# A fitted model's guesses for real and hypothetical materials (not simulated directly)

Q: What does ML-r²SCAN with HSE06 band edges give for interstitial Zr in Ga2ZrO5 [Cmcm] (in the growth that favours it most) (remark: further charges may be stable)?
A: The formation energy ΔEf with the Fermi level at the center of the bandgap is -0.23 eV.

Task: estimate the ML-r²SCAN+rVV10 result for CaHg2CdTe4(110) [I-42m, #121] (from the bulk band edges).
Answer: VBM depth below vacuum 5.51 eV

Q: What does ML-r2SCAN meta-GGA give for a Sc3Ti gate on a-ZrO2 (remark: a learned potential made the glass; this method failed a lab check)?
A: The eWF is 3.60 eV.

Q: What does ML-r2SCAN meta-GGA give for ordered Sc0.125Ga0.875N [Cm, #8] (remark: without LO-TO splitting)?
A: The highest phonon wavenumber at q = 0 (without LO–TO splitting) is 701 cm-1.

Task: estimate the ML-G0W0 with spin-orbit coupling result for Rb2MgGeO4 [P-4m2].
Answer: predicted bandgap energy 6.47 eV

Q: What does ML-r2SCAN meta-GGA give for SrLaMgFeO6 [P2_1/m, #11]?
A: The enthalpy of formation is -2.72 eV per atom.

Task: estimate the ML-r²SCAN+rVV10 result for InFe4Te5 [Immm, #71].
Answer: enthalpy of formation -0.05 eV per atom

Q: What does ML-r2SCAN meta-GGA give for Co-La-P-Nb glass (28 at.% La, 19 at.% P and 15 at.% Nb, balance Co) (remark: a learned potential made the glass; the modulus is about 15% above a fully relaxed glass's)?
A: The modulus of elasticity is 73 GPa.

Task: estimate the ML-PBEsol + SOC result for MoMg3 [I4/mmm, #139].
Answer: electrical resistivity at 300 K 21.8 uOhm cm

Task: estimate the ML-r2SCAN meta-GGA result for the (010) surface of La2Au3Ga [Imm2].
Answer: workfunction 3.59 eV

Q: What does ML-r²SCAN+rVV10 give for the Pt(111)–PtTe2 monolayer interface?
A: The rigid work of separation is 1.79 J m-2.

Q: What does ML-r²SCAN+rVV10 give for a LaSe(100) (Fm-3m)/Y2SiO5(20-1) (C2/c) junction (remark: this method failed a lab check)?
A: The work of interfacial separation is 0.90 J m-2.

Q: What does ML-r2SCAN meta-GGA give for Tl3Mo15Se19(001) [P2_1/m, #11]?
A: The r2SCAN-calculated sulfur adsorption energy ΔE_S is 0.02 eV.

Q: What does ML-r²SCAN+U and HSE06 give for YFeRu2O8 [P-1, #2]?
A: The ε∞ is 8.2.

Q: What does ML-r2SCAN meta-GGA give for Sr6Hf6O5 [R-3m, #166]?
A: The rigidity modulus is 41.6 GPa.

Q: What does ML-r²SCAN+rVV10 give for Rb2Ba(CO3)2 [R-3m, #166]?
A: The K0 is 41.6 GPa.